A fitted model's guesses for materials that may not exist:

With ML-DD-RSH-CAM, we obtain for a carbon-on-phosphorus substitution (CP) in iridium diphosphide (No. 14) (remark: further charges may be stable) a (0/-) acceptor level above the valence band of 0.05 eV.